Machine-learning estimates, not calculations

monoclinic GaInO4Zn (P2/m, monoclinic), Be at the In position next to Sb at the In position, chemically ordered alloy by ML-estimated HSE06 -> complex binding energy (energy cost of separating the pair) for neutral pair from neutral constituents 3.01 eV
cubic Y2O3 (Ia-3), Li on Y's site next to Sr on Y's site by surrogate HSE06 -> complex binding energy (energy cost of separating the pair) for (Li_Y-Sr_Y)³⁻ from Li_Y²⁻ + Sr_Y¹⁻ -0.31 eV
α-Al2O3 (R-3c), C on Al's site next to interstitial Ni by ML-predicted HSE06 -> complex binding energy (energy cost of separating the pair) for (C_Al-Ni_i)²⁺ from C_Al¹⁺ + Ni_i¹⁺ 1.11 eV
2H-WSe2 (P63/mmc), As on W's site next to P on W's site by ML-predicted HSE06 -> complex binding energy (energy cost of separating the pair) for neutral pair from neutral constituents 0.45 eV
cubic AsB, Nb at the B position next to Si at the As position by estimated HSE06 -> complex binding energy (energy cost of separating the pair) for (Nb_B-Si_As)⁰ from Nb_B¹⁺ + Si_As¹⁻ 0.7 eV
Si2N2O (Cmc21), Mo on Si's site next to a vacancy of Si by ML-HSE06 -> complex binding energy (energy cost of separating the pair) for (Mo_Si-v_Si)³⁻ from Mo_Si⁰ + v_Si³⁻ 1.85 eV
wurtzite GaN (P63mc), Hf on Ga's site next to W on Ga's site by ML-predicted HSE06 -> complex binding energy (energy cost of separating the pair) for neutral pair from neutral constituents 0.41 eV
monoclinic O2Zr (P21/c, monoclinic), Si at the O position next to Zn at the Zr position by ML-estimated HSE06 -> complex binding energy (energy cost of separating the pair) for (Si_O-Zn_Zr)³⁻ from Si_O¹⁻ + Zn_Zr²⁻ 0.75 eV
monoclinic HfO2 (P21/c, monoclinic), H at an interstitial site next to Ni at an interstitial site by ML-predicted HSE06 -> complex binding energy (energy cost of separating the pair) for (H_i-Ni_i)¹⁺ from H_i¹⁺ + Ni_i⁰ 0.34 eV
wurtzite AlN (P63mc, hexagonal), Zr at the Al position next to Cr at an interstitial site by ML-HSE06 -> complex binding energy (energy cost of separating the pair) for (Zr_Al-Cr_i)²⁺ from Zr_Al¹⁺ + Cr_i¹⁺ -0.2 eV
4H-SiC (P63mc), Sb on C's site next to a vacancy of Si by ML-HSE06 -> complex binding energy (energy cost of separating the pair) for Fermi energy at the conduction band edge 4.65 eV
hexagonal La2O3 (P-3m1, trigonal), Si at the O position next to Sr at the La position by surrogate HSE06 -> complex binding energy (energy cost of separating the pair) for (Si_O-Sr_La)³⁻ from Si_O²⁻ + Sr_La¹⁻ -0.2 eV
rutile GeO2 (P42/mnm), Sn on Ge's site next to Zn on Ge's site by estimated HSE06 -> complex binding energy (energy cost of separating the pair) for (Sn_Ge-Zn_Ge)¹⁺ from Sn_Ge⁰ + Zn_Ge¹⁺ 0.08 eV
low quartz (O2Si), Ca at the Si position next to I at the O position by ML-HSE06 -> complex binding energy (energy cost of separating the pair) for neutral pair from neutral constituents 7.04 eV
zinc-blende AsGa, Li at the Ga position next to O at an interstitial site by surrogate HSE06 -> complex binding energy (energy cost of separating the pair) for (Li_Ga-O_i)²⁻ from Li_Ga²⁻ + O_i⁰ 0.33 eV
cubic BN (F-43m, cubic), C at the N position next to Sr at the B position by estimated HSE06 -> complex binding energy (energy cost of separating the pair) for Fermi energy at mid-gap -0.89 eV
diamond-cubic Ge, Cr at an interstitial site next to H at an interstitial site by surrogate HSE06 -> complex binding energy (energy cost of separating the pair) for neutral pair from neutral constituents 1.92 eV
wurtzite BeO (P63mc, hexagonal), Li at the Be position next to S at the O position by ML-estimated HSE06 -> complex binding energy (energy cost of separating the pair) for (Li_Be-S_O)⁰ from Li_Be¹⁻ + S_O¹⁺ 1.34 eV
B1 MgO, Ti at the Mg position next to N at an interstitial site by ML-predicted HSE06 -> complex binding energy (energy cost of separating the pair) for neutral pair from neutral constituents 3.21 eV
cubic Sc2O3 (Ia-3), Te on O's site next to Y on Sc's site by ML-predicted HSE06 -> complex binding energy (energy cost of separating the pair) for (Te_O-Y_Sc)⁰ from Te_O⁰ + Y_Sc⁰ 0.25 eV
bixbyite In2O3, P at the In position next to F at an interstitial site by estimated HSE06 -> complex binding energy (energy cost of separating the pair) for (P_In-F_i)¹⁺ from P_In²⁺ + F_i¹⁻ 1.11 eV
beta-N4Si3 (P63/m, hexagonal), Ag at the Si position next to As at the Si position by ML-estimated HSE06 -> complex binding energy (energy cost of separating the pair) for (Ag_Si-As_Si)¹⁺ from Ag_Si⁰ + As_Si¹⁺ 0.43 eV
monoclinic HfO4Zr (Pc, monoclinic), In at the Zr position next to a missing Zr atom, chemically ordered alloy by ML-predicted HSE06 -> complex binding energy (energy cost of separating the pair) for (In_Zr-v_Zr)⁰ from In_Zr⁰ + v_Zr⁰ 0.83 eV
2H-MoS2 (P63/mmc), In on Mo's site next to Zr on Mo's site by ML-HSE06 -> complex binding energy (energy cost of separating the pair) for (In_Mo-Zr_Mo)¹⁻ from In_Mo¹⁻ + Zr_Mo²⁻ + 2 h⁺ -0.01 eV